Li2Ca2USe6 in C2/m, monoclinic was studied in ML-r2SCAN + SOC, where its VB spin splitting equals 0.00 meV.
FrTl2AgBr4 in Cmcm, orthorhombic was studied in ML-r2SCAN + SOC, where its VB spin splitting equals 0.00 meV.